Machine-learning estimates for materials that may not exist (not calculations):

Within ML-r2SCAN with HSE06 band edges, the La vacancy (VLa) in La1 S1 Se1 Tl1 (R3m) (remark: further charges may be stable) is found to have a transition level ε(0/-1) measured from the VBM of 0.08 eV.
A Sb-on-Ge substitution (SbGe) in Ag2 Ge1 S4 Zn1 (I-4) was studied in ML-HSE06 (remark: further charges may be stable), where its transition level ε(0/-1) measured from the VBM equals 1.66 eV.
Within ML-DD-RSH-CAM, Al on Sn's site in TiSnO3 (P21/m) (remark: further charges may be stable) is found to have a transition level ε(0/-1) measured from the VBM of 3.15 eV.
Within ML-r2SCAN with HSE06 band edges, a Pb-on-Tl substitution (PbTl) in Tl2CaTa2O7 (thallium calcium tantalum oxide) (C2/m) (remark: further charges may be stable) is found to have a transition level ε(0/-1) measured from the VBM of 2.95 eV.
Mg on Al's site in LiCuAlGaTe4 (I-4) was studied in ML-r2SCAN+rVV10 with HSE06 band edges (remark: further charges may be stable), where its transition level ε(0/-1) measured from the VBM equals 0.09 eV.
A Mg-on-Ga substitution (MgGa) in As3 Ga4 P1 (P-43m) was studied in ML-HSE06 (remark: further charges may be stable), where its transition level ε(0/-1) measured from the VBM equals 0.04 eV.
Within ML-r2SCAN with HSE06 band edges, a Sr-on-Ba substitution (SrBa) in Ba1 O24 P6 Zr4 (R-3) (remark: further charges may be stable) is found to have a transition level ε(0/-1) measured from the VBM of 5.99 eV.
Within ML-DD-RSH-CAM, a P-on-Sb substitution (PSb) in Na3 O3 Sb1 (I-43m) (remark: further charges may be stable) is found to have a transition level ε(0/-1) measured from the VBM of 5.01 eV.
H at an interstitial site (H_i) in copper(I) aluminate (CuAlO2) (R-3m) was studied in ML-r2SCAN with HSE06 band edges (remark: further charges may be stable), where its transition level ε(0/-1) measured from the VBM equals 2.51 eV.
A Co-on-Mg substitution (CoMg) in calcium magnesium silicide (CaMgSi) (Pnma) was studied in ML-HSE06 (remark: further charges may be stable), where its transition level ε(0/-1) measured from the VBM equals 0.11 eV.
The Se vacancy (VSe) in MgSe2 (magnesium selenide) (P-1) was studied in ML-DD-RSH-CAM (remark: further charges may be stable), where its transition level ε(0/-1) measured from the VBM equals 2.01 eV.
Within ML-HSE06, a Sn-on-As substitution (SnAs) in As1 Sc3 Te3 (I4132) (remark: further charges may be stable) is found to have a transition level ε(0/-1) measured from the VBM of 0.12 eV.
A Sn-on-Bi substitution (SnBi) in Bi2 Se2 Te1 (R-3m) was studied in ML-DD-RSH-CAM (remark: further charges may be stable), where its transition level ε(0/-1) measured from the VBM equals 0.36 eV.
A Ni-on-Mg substitution (NiMg) in Mg3 Se2 Te1 (Cc) was studied in ML-r2SCAN+rVV10 with HSE06 band edges (remark: further charges may be stable), where its transition level ε(0/-1) measured from the VBM equals 2.28 eV.
A F-on-O substitution (FO) in Ag6 As4 O9 (P1) was studied in ML-r2SCAN with HSE06 band edges (remark: further charges may be stable), where its transition level ε(0/-1) measured from the VBM equals 1.51 eV.
The Hf vacancy (VHf) in Lu2Hf4O11 (lutetium hafnium oxide) (C2/c) was studied in ML-HSE06 (remark: further charges may be stable), where its transition level ε(0/-1) measured from the VBM equals 1.58 eV.
A P-on-S substitution (PS) in disodium tetrasulfide (NaS2) (I-42d) was studied in ML-r2SCAN with HSE06 band edges (remark: further charges may be stable), where its transition level ε(0/-1) measured from the VBM equals 1.61 eV.
A Ni-on-Mg substitution (NiMg) in BaMgTe2 (barium magnesium telluride) (Pnma) was studied in ML-DD-RSH-CAM (remark: further charges may be stable), where its transition level ε(0/-1) measured from the VBM equals 1.35 eV.
Within ML-HSE06, a N-on-O substitution (NO) in scandium oxysulphide (Sc2O2S) (P63/mmc) (remark: further charges may be stable) is found to have a transition level ε(0/-1) measured from the VBM of 0.31 eV.
Within ML-r2SCAN with HSE06 band edges, Te on Al's site in BaAl(BO3)F2 (P-62c) (remark: further charges may be stable) is found to have a transition level ε(0/-1) measured from the VBM of 4.96 eV.
Within ML-DD-RSH-CAM, the Na vacancy (VNa) in NaBe2GaS4 (sodium beryllium gallium sulfide) (I-42m) (remark: further charges may be stable) is found to have a transition level ε(0/-1) measured from the VBM of 0.88 eV.
Within ML-HSE06, the Mo vacancy (VMo) in As6 Fe2 Mo1 N12 Si2 (Pmm2) (remark: further charges may be stable) is found to have a transition level ε(0/-1) measured from the VBM of 0.56 eV.
H at an interstitial site (H_i) in AgCu3O2 (silver copper oxide) (R-3m) was studied in ML-r2SCAN with HSE06 band edges (remark: further charges may be stable), where its transition level ε(0/-1) measured from the VBM equals 1.71 eV.
N on O's site in BaBPO5 (P3221) was studied in ML-HSE06 (remark: further charges may be stable), where its transition level ε(0/-1) measured from the VBM equals 2.22 eV.
Within ML-HSE06, a Li-on-Sr substitution (LiSr) in SrMg2N2 (strontium magnesium nitride) (I4/mcm) (remark: further charges may be stable) is found to have a transition level ε(0/-1) measured from the VBM of 0.28 eV.
Within ML-r2SCAN with HSE06 band edges, P vacancy in AlIn5P6 (P3221) (remark: further charges may be stable) is found to have a transition level ε(0/-1) measured from the VBM of 1.25 eV.
A Pb-on-Bi substitution (PbBi) in Bi2 Ge3 O9 (P63/m) was studied in ML-r2SCAN with HSE06 band edges (remark: further charges may be stable), where its transition level ε(0/-1) measured from the VBM equals 1.22 eV.
Within ML-HSE06, a Zn-on-H substitution (ZnH) in H2 K2 O5 Ru1 (P212121) (remark: further charges may be stable) is found to have a transition level ε(0/-1) measured from the VBM of 2.22 eV.
A Li-on-As substitution (LiAs) in As1 In1 Se1 (Pnma) was studied in ML-HSE06 (remark: further charges may be stable), where its transition level ε(0/-1) measured from the VBM equals 0.64 eV.
W on the Te site (WTe) in O7 Te1 W1 Zn2 (P21) was studied in ML-DD-RSH-CAM (remark: further charges may be stable), where its transition level ε(0/-1) measured from the VBM equals 5.42 eV.
Within ML-r2SCAN+rVV10 with HSE06 band edges, a S-on-P substitution (SP) in In7AlP8 (indium aluminum phosphide) (F-43m) (remark: further charges may be stable) is found to have a transition level ε(0/-1) measured from the VBM of 1.87 eV.